Machine-learning estimates, not calculations

surrogate r2SCAN+rVV10 run on Cu₃Au(100)/Nb₃Te(100) interface finished: work of separation = 3.23 J/m²
surrogate r2SCAN+rVV10 run on Mo₂GaC(0001)/Sc₃InN(100) interface finished: work of separation = 3.55 J/m²
surrogate r2SCAN+rVV10 run on R-3c LaCuO3(01-12) on I41md NbAs(001) finished: work of separation = 6.67 J/m²
surrogate r2SCAN+rVV10 run on Ag(111)/W-ended W₂B(001) (CuAl2 structure) stack (remark: this method has passed no lab check, and failed one on pairs that react) finished: work of separation = 3.35 J/m²
surrogate r2SCAN+rVV10 run on NbO(100)/K₂PdCl₆(100) interface (remark: this method failed a lab check: work of separation) finished: work of separation = 2.02 J/m²
surrogate r2SCAN+rVV10 run on Ta(110)/Ca-ended CaZrO₃(010) (orthorhombic perovskite structure) stack (remark: this method failed a lab check: a work of adhesion's change between two substrates) finished: work of separation = 1.68 J/m²
surrogate r2SCAN+rVV10 run on Ag(100)/TiO(201) interface finished: work of separation = 1.69 J/m²
surrogate r2SCAN+rVV10 run on NiSi₂(110)/Gd₂BiO₂(103) interface finished: work of separation = 1.28 J/m²
surrogate r2SCAN+rVV10 run on Ir(111) on B-ended ReB2(0001) (rhenium diboride structure) (remark: this method has passed no lab check, and failed one on pairs that react) finished: work of separation = 3.25 J/m²
surrogate r2SCAN+rVV10 run on Fe(100)/LaPt₂(111) interface finished: work of separation = 2.8 J/m²
surrogate r2SCAN+rVV10 run on Ca(100)/body-centered cubic W(100) interface finished: work of separation = 2.02 J/m²
surrogate r2SCAN+rVV10 run on TaMoN(001)/RbCaF₃(110) interface (remark: this method failed a lab check: work of separation) finished: work of separation = 0.89 J/m²
surrogate r2SCAN+rVV10 run on monoclinic Al₂O₃(100)/SrHfO₃(101) interface finished: work of separation = 2 J/m²
surrogate r2SCAN+rVV10 run on YB₂(101̄1)/YPt₃(111) interface finished: work of separation = 3.02 J/m²
surrogate r2SCAN+rVV10 run on P63/mmc V2AlC(10-10) on I4/mmm WSi2(001) finished: work of separation = 2.53 J/m²
surrogate r2SCAN+rVV10 run on YRh₂(110)/GaP(100) interface (remark: this method failed a lab check: work of separation) finished: work of separation = 3.31 J/m²